Output of a DFT surrogate for known or invented materials.

Calculations on Y₂Zr₂O₂P₂I₃F [C2/m] with ML-r2SCAN+rVV10 yield a shear modulus of 22.7 GPa.

With ML-hybrid DFT (HSE06), we obtain for Al₅As₃Se₃ (010) [Cm] (from the bulk band edges) an ionization potential of 5.95 eV.

Calculations on BiCaO₃ [R3] with ML-r2SCAN+rVV10 yield a predicted band gap of 1.94 eV.

Calculations on BaH(OH) [P4/nmm] with ML-hybrid DFT (HSE06) yield a predicted band gap of 4.01 eV.

With ML-r2SCAN+rVV10, we obtain for CoSi (110) covered by Ru (0001) (remark: this method failed a lab check) a work of separation of 4.27 J/m².

With ML-DFT (r2SCAN), we obtain for Al₂SiO₅ [Pnma] an electronic permittivity of 2.79.

With ML-r2SCAN+U and HSE06, we obtain for Mg₂FeV₃O₁₁ [P1̄] a static dielectric constant of 12.4.

Calculations on a single cobalt impurity atom in Sn [I4₁/amd] with ML-DFT (r2SCAN) yield a heat of solution from its element of 1.30 eV.